rhombohedral Pt8PSi7(01-15) surface [R3m, no. 160] by ML-RPBE → DFT-RPBE adsorption energy E_ads of H -0.46 eV
Hf5Ta3As3N2 [Pnn2], (110) surface by ML-r2SCAN → electron work function 3.78 eV
orthorhombic CdZr2S10P2 [Fdd2, no. 43], Cd vacancy (V_Cd) diffusion, ion charge: 2, path: the easiest by ML-r2SCAN+U on a learned potential's paths → barrier height for migration 1.17 eV
YHf2Pd9 [P4/mmm] by ML-r2SCAN → plasma energy 3.53 eV
rhombohedral SnTiSc2H2O7 [R-3, no. 148] by ML-r2SCAN+rVV10 → bulk modulus B0 79 GPa
Hf6C3O2 [C2/m], (001) surface by ML-BEEF-vdW, on RPBE's structures → BEEF-vdW hydrogen adsorption energy E_ads -1.16 eV
monoclinic PtPbBr6 [C2/c, no. 15], Na_Pb by an ML model of the study of a defect (r2SCAN+rVV10, against HSE06's band edges, with one trapped carrier's self-interaction removed) (remark: further charges may be stable) → ΔEf of the defect at midgap under optimal growth conditions for its formation 0.65 eV
ScPt on β-Ga2O3(100) by ML-r2SCAN with HSE06 band edges (remark: this method failed a lab check) → electron barrier height 0.09 eV
SrGe/InAs(001) Schottky junction by ML-r2SCAN with HSE06 band edges (remark: this method failed a lab check) → electron barrier height -0.71 eV
R-3m Ba3V2O8(0001) on Fd-3m Ge(110) by ML-r2SCAN+rVV10 (remark: this method failed a lab check) → work of separation 0.26 J/m2
orthorhombic TaPO5 [Pnma, no. 62], Ta/P site exchange, charge: 0 by ML-r2SCAN → defect formation energy E_form of a closely spaced antisite pair 2.76 eV
triclinic Cu2Tl3LiSi3Te9 [P-1, no. 2] by ML-r2SCAN+rVV10 → formation energy per atom -0.27 eV atom⁻¹
monoclinic Zn2GeTiN4 [P2_1, no. 4] by ML-r2SCAN → static relative permittivity 12.3
Ba0.5Ca0.5ZrO3/Ba0.5Sr0.5Zr0.75Sn0.25O3 on Ba0.5Ca0.5SnO3(001) by an ML model of a dielectric-dependent hybrid + spin-orbit coupling (remark: this method failed a lab check) → electron barrier from Ba0.5Ca0.5ZrO3 into Ba0.5Sr0.5Zr0.75Sn0.25O3 0.45 eV
rhombohedral PaLi2SbO6 [R-3, no. 148] by ML-r2SCAN → electron effective mass m* 15.4 m0
Po2Bi6TeSe15 [I4/mmm] by ML-r2SCAN+rVV10 → predicted band gap 0.42 eV